1. W$_7$Ti$_2$N$_{10}$ in P4/mmm: ML-r2SCAN+rVV10 L* 80.2
2. Hg2CaRaBa2O6 in P-3m1, No. 164: ML-r2SCAN + SOC conduction band spin splitting parameter α$_c$ 0.0000 eV Å
3. Ni$_5$Ca$_2$O$_{12}$ in P$\bar{1}$: ML-r2SCAN+U ρ 4.39 g/cm^3
4. ZnPt$_3$La$_3$ in Cmcm: ML-r2SCAN λ at the reflectance dip 432 nm